{"compound": "SrInAlF6", "space_group": "P3m1", "method": "ML-r2SCAN and r2SCAN+rVV10", "highest longitudinal-optic (LO) polar mode frequency [cm-1]": 663}
{"compound": "a-Y27.2B15.2Sr3.7O26.9N26.9", "method": "ML-r2SCAN with HSE06's shift", "remark": "a learned potential made the glass; this method failed a lab check", "RI at 633 nm": 2.128}
{"compound": "Pd3V2Se8", "space_group": "I-43d", "method": "ML-r2SCAN", "transverse elastic wave velocity vt [km s⁻¹]": 1.45}
{"compound": "pyrochlore Ru2Cd2O7", "method": "ML-r2SCAN", "first-moment Debye temperature [K]": 633}